Learned estimates of DFT results.

Ga2BiAsS3 (#8) by ML-r2SCAN+rVV10 => bulk modulus 35.6 GPa
TaIrOs6 (#187) by ML-r²SCAN => bulk modulus 367 GPa
MgPd5Al2 (#139) by ML-r²SCAN => bulk modulus 156 GPa
LaPdAuSi2 (#119) by ML-r²SCAN => bulk modulus 125 GPa